# Values estimated by a neural network for possibly hypothetical materials (not simulated directly)

When a film of SrF2 (110) on SrMoO4 (001) is calculated with ML-r2SCAN+rVV10 with HSE06 band edges, the valence offset (film less substrate) is -1.65 eV.

We ran ML-r2SCAN meta-GGA on amorphous Co71Cu20Mo9 alloy (remark: a learned potential made the glass) and found that its formation energy is 0.21 eV/atom.

When hexagonal SrAuSb (space group P6_3/mmc) is calculated with ML-r2SCAN+rVV10, the bulk modulus is 56 GPa.

We ran ML-r2SCAN+rVV10 on AgAlS2 (101) on top of Ho2O3 (110) (remark: this method failed a lab check) and found that its work of separation is 1.48 J/m².

When orthorhombic TiVIr2 (space group Cmcm) is calculated with ML-DFT (PBEsol), the phonon-limited resistivity at 300 K is 42.8 μΩ cm.

When IrO2 (110) with a Na (110) overlayer is calculated with ML-r2SCAN+rVV10 (remark: this method failed a lab check), the work of separation is 2.52 J/m².

We ran ML-r2SCAN+rVV10 on a-Nb0.53In0.24Sn0.23O2.145 (remark: a learned potential made the glass) and found that its formation energy is -2.42 eV/atom.

We ran ML-r2SCAN+rVV10 on Pm (0001) on top of SiO2 (100) [P4_32_12] (remark: this method failed a lab check) and found that its work of separation is 3.35 J/m².